These calculated values have been blurred a little, so none is exact.

In the approximate r2SCAN+rVV10 with HSE06 band edges description of WN(0001) (P6̄m2)/Si₃N₄(101̄0) (P31c) (remark: this method failed a lab check: a barrier's change between two metals on one substrate), the electron injection barrier is 3.51 eV.
Applied to WSi2 on Si(001), with segregated Ag (remark: this method failed its lab check), approximate r2SCAN with HSE06 band edges gives the electron injection barrier as 0.81 eV.
If approximate r2SCAN with HSE06 band edges is used for AuCu/InGaP₂(110) (remark: this method failed its lab check), the resulting electron injection barrier is 0.71 eV.
With the approximate r2SCAN with HSE06 band edges functional, the electron injection barrier for ScAg/3C-SiC(001) (remark: this method failed its lab check) works out to 0.58 eV.
With exchange and correlation described by approximate r2SCAN with HSE06 band edges, the electron injection barrier for NbCrN/AlGaAs₂(001) (remark: this method failed its lab check) is 0.65 eV.
With the approximate r2SCAN+rVV10 with HSE06 band edges functional, the electron injection barrier for the Re(0001)/LaAlO₃(101̄0) (rhombohedral perovskite type) interface works out to about 1.46 eV.
Modelling Imm2 Cu2GeTe3(010) on I-42d MgSiAs2(100) (remark: this method failed a lab check: a barrier's change between two metals on one substrate) with approximate r2SCAN+rVV10 with HSE06 band edges, one finds that the electron injection barrier is 1.32 eV.
Next is Ti on AlSb(001) (remark: this method failed a lab check: a barrier's change between two contacts on one III–V crystal; this method failed a lab check: a barrier's change between two nitrides or other such compounds on Si or Ge), where approximate r2SCAN with HSE06 band edges puts the electron injection barrier at 0.9 eV.
The approximate r2SCAN with HSE06 band edges functional places the electron injection barrier for PdGa/O-terminated diamond(111) (remark: this method failed its lab check) at about 4.76 eV.
Question: For LaSi/Si(001) (remark: this method failed its lab check), what is the electron injection barrier in approximate r2SCAN with HSE06 band edges? Answer: 0.18 eV.
Density functional theory with approximate r2SCAN+rVV10 with HSE06 band edges puts the electron injection barrier for MoP(101̄1) (P6̄m2)/Ag₂GeO₃(011) (P2₁2₁2₁) (remark: this method failed a lab check: a barrier's change between two metals on one substrate) at about 0.02 eV.
Note on Zr₃Cu₄Si₂/GaN(101̄0) (remark: this method failed its lab check): electron injection barrier with approximate r2SCAN with HSE06 band edges is 1.16 eV.
As for VIr3 on Si(111) (remark: this method failed its lab check), the electron injection barrier with approximate r2SCAN with HSE06 band edges comes out at 0.69 eV.
The predicted electron injection barrier for VPd₂/F-terminated diamond(001) (remark: this method failed its lab check), using approximate r2SCAN with HSE06 band edges, is about 1.30 eV.
For the electron injection barrier of ZrSi₂(021) (Cmcm)/BaCu₂Se₂(101) (Pnma) (remark: this method failed a lab check: a barrier's change between two metals on one substrate), approximate r2SCAN+rVV10 with HSE06 band edges yields 0.61 eV.
